Predictions of a model fitted to DFT for known or invented materials (not first-principles results).

With ML-r²SCAN+rVV10 with HSE06 band edges, we obtain for Fm-3m Au(111) on R-3m RbTmO2(10-14), fit 2 (remark: this method failed a lab check; 4f levels left out) a barrier height ΦBn of 3.32 eV. Calculations on a (0 1 1)-oriented surface of Ge14H28CoS2O12 (P-1) (from the bulk band edges) with ML-HSE06 yield an ionization potential of 5.95 eV. With ML-r²SCAN with HSE06 band edges, we obtain for the Er5Si3/Si(001) contact, with W segregated at the interface (remark: this method failed a lab check; 4f levels left out) a barrier height ΦBn of 0.24 eV. Calculations on a (1 0 1)-oriented surface of scandium rhodium carbide (Sc3RhC4) (Immm) with ML-r²SCAN yield a surface formation energy of 2.01 J/m^2.